{"formula": "MgZnCd2Te4 (100)", "sg": "I-42m, No. 121", "case": "from the bulk band edges", "xc": "ML-r²SCAN+rVV10", "VBM depth below vacuum [eV]": 5.78}
{"formula": "Y3CuGeS7 (10-10)", "sg": "P6_3, No. 173", "case": "from the bulk band edges", "xc": "ML-r²SCAN+rVV10", "VBM depth below vacuum [eV]": 5.78}